Learned estimates of DFT results for possibly hypothetical materials.

[ML-r²SCAN] orthorhombic silver platinum gallium oxide AgPtGaO4 [#74]: r2SCAN gap without the coupling = 1.2 eV
[ML-r²SCAN] KCaVO4 [Cmcm]: r2SCAN gap without the coupling = 4.0 eV
[ML-r²SCAN] orthorhombic In4GaSi3As9 [#71]: r2SCAN gap without the coupling = 0.4 eV
[ML-r²SCAN] Na2CaH4 [I4/mmm]: r2SCAN gap without the coupling = 3.7 eV
[ML-r²SCAN] tetragonal barium magnesium arsenide BaMg2As2 [#140]: r2SCAN gap without the coupling = 1.2 eV
[ML-r²SCAN] triclinic C12H14Cl4N2O2U [#2]: r2SCAN gap without the coupling = 2.5 eV
[ML-r²SCAN] Pd2B2O5 [Pmma]: r2SCAN gap without the coupling = 0.9 eV
[ML-r²SCAN] KAc6TaZn7O19 [P21/c]: r2SCAN gap without the coupling = 2.8 eV
[ML-r²SCAN] triclinic lead lutetium niobium oxide Pb4LuNb3O13 [#1]: r2SCAN gap without the coupling = 2.3 eV
[ML-r²SCAN] monoclinic potassium bismuth chloride K3BiCl6 [#14]: r2SCAN gap without the coupling = 4.5 eV
[ML-r²SCAN] triclinic C2H5CdBr3O5Se [#2]: r2SCAN gap without the coupling = 3.9 eV
[ML-r²SCAN] Ca3Be2TiSi2As6O20 [P-3c1]: r2SCAN gap without the coupling = 2.9 eV
[ML-r²SCAN] monoclinic sodium cerium copper sulfide NaCeCuS3 [#11]: r2SCAN gap without the coupling = 0.4 eV
[ML-r²SCAN] La4Bi8Cl6O15 [P21/c]: r2SCAN gap without the coupling = 2.8 eV
[ML-r²SCAN] orthorhombic NbC2H6SeI5 [#36]: r2SCAN gap without the coupling = 1.2 eV
[ML-r²SCAN] anti-Ruddlesden-Popper Na4OI2: r2SCAN gap without the coupling = 3.2 eV
[ML-r²SCAN] trigonal RaSe3S4 [#143]: r2SCAN gap without the coupling = 1.5 eV
[ML-r²SCAN] orthorhombic LaB9H12O3 [#47]: r2SCAN gap without the coupling = 4.3 eV
[ML-r²SCAN] Fr2Sc2Sb2O7 [P-3m1]: r2SCAN gap without the coupling = 3.9 eV
[ML-r²SCAN] K3InSb2 [Ibam]: r2SCAN gap without the coupling = 1.1 eV
[ML-r²SCAN] orthorhombic Sr3TeO4I2 [#38]: r2SCAN gap without the coupling = 3.8 eV
[ML-r²SCAN] tetragonal Y2CdAg10HgTe10 [#122]: r2SCAN gap without the coupling = 0.7 eV
[ML-r²SCAN] Cs2SbO2F4 [I4/mmm]: r2SCAN gap without the coupling = 2.2 eV
[ML-r²SCAN] Ge4H8N2O4 [Pbca]: r2SCAN gap without the coupling = 4.2 eV